# Surrogate-model predictions for real and hypothetical materials (not calculations)

compound & space group & theory & estimated E$_{gap}$ [eV] \\
\hline
C26H34N2O4 & P-1 & ML-HSE06 & 4.25 \\
In$_{2}$Zn$_{51}$Sc$_{12}$Zr$_{5}$Y$_{3}$ & C2, #5 & ML-r2SCAN & 0.00 \\